Surrogate-model predictions

- NiAl(110) [Pm-3m]/ThTe(110) [Pm-3m] interface: estimated r²SCAN+rVV10 work of separation 2.13 J m⁻²
- WB(001) [I41/amd]/CuCrO2(1-102) [R-3m] interface: estimated r²SCAN+rVV10 (remark: this method failed a lab check: work of separation) work of separation 2.18 J m⁻²
- HfO2(001) [P42/nmc]/BaAgSb(10-10) [P63/mmc] interface: estimated r²SCAN+rVV10 work of separation 0.61 J m⁻²
- Cu3NbS4(110) [P-43m]/Rb2S(110) [Fm-3m] interface: estimated r²SCAN+rVV10 work of separation 1.22 J m⁻²
- P63/mmc NbSe2(0001) on P-3m1 PdTe2(0001): estimated r²SCAN+rVV10 work of separation 0.43 J m⁻²
- Nb6C5(021) [C2/m]/Ru(0001) [P63/mmc] interface: estimated r²SCAN+rVV10 work of separation 3.94 J m⁻²
- Ba2ZnN2(110) [I4/mmm]/CaBr2(010) [Pnnm] interface: estimated r²SCAN+rVV10 work of separation 0.62 J m⁻²
- PtSb(10-10) [P63/mmc]/NbAs(103) [I41md] interface: estimated r²SCAN+rVV10 work of separation 1.01 J m⁻²
- TaRu(101) [P4/mmm]/MoGe2(001) [Pnma] interface: estimated r²SCAN+rVV10 work of separation 3.99 J m⁻²
- ZnF2(110) [P42/mnm]/KHgF3(110) [Pm-3m] interface: estimated r²SCAN+rVV10 work of separation 0.99 J m⁻²
- Hf5Si3(10-10) [P63/mcm]/MoS2(0001) [P63/mmc] interface: estimated r²SCAN+rVV10 (remark: this method failed a lab check: work of separation) work of separation 2.02 J m⁻²
- ZrC(100) [Fm-3m]/Y2BiO2(101) [I4/mmm] interface: estimated r²SCAN+rVV10 work of separation 1.21 J m⁻²